Machine-learning estimates, not calculations

hexagonal Ta3AlC2(0001)/tetragonal Ir3Si(101) by surrogate r²SCAN+rVV10 -> interfacial work of separation 6.38 J/m2
Im-3m W(111) on P-3m1 NiTe2(0001) by surrogate r²SCAN+rVV10 -> interfacial work of separation 2.51 J/m2
hexagonal NbSe2(0001)/hexagonal Ti2InN(10-10) by surrogate r²SCAN+rVV10 -> interfacial work of separation 1.32 J/m2
cubic PaN(100)/orthorhombic GeS(100) by surrogate r²SCAN+rVV10 (remark: this method failed a lab check: work of separation) -> interfacial work of separation 1.65 J/m2
cubic NiSi2(110)/rhombohedral Sb2Te3(0001) by surrogate r²SCAN+rVV10 (remark: this method failed a lab check: work of separation) -> interfacial work of separation 0.45 J/m2
Pm-3m TiRu(100) on F-43m InSb(100) by surrogate r²SCAN+rVV10 (remark: this method failed a lab check: work of separation) -> interfacial work of separation 3.21 J/m2
cubic TiC(100)/cubic SrTiO3(110) by surrogate r²SCAN+rVV10 (remark: this method failed a lab check: work of separation) -> interfacial work of separation 0.87 J/m2
hexagonal MnTe(10-10)/tetragonal Pr2O2Te(101) by surrogate r²SCAN+rVV10 -> interfacial work of separation 0.41 J/m2
tetragonal YSi2(103)/hexagonal Mg(0001) by surrogate r²SCAN+rVV10 -> interfacial work of separation 1.37 J/m2
Cu(001)/orthorhombic perovskite-type CaSnO3(001) interface by surrogate r²SCAN+rVV10 (remark: this method failed a lab check: a work of adhesion's change between two substrates) -> interfacial work of separation 1.52 J/m2
tetragonal Gd2BiO2(103)/orthorhombic PtO2(110) by surrogate r²SCAN+rVV10 (remark: this method failed a lab check: work of separation) -> interfacial work of separation 2.96 J/m2
I4/mmm TiGa3(101) on Pnma Ni2Ge(100) by surrogate r²SCAN+rVV10 -> interfacial work of separation 3.02 J/m2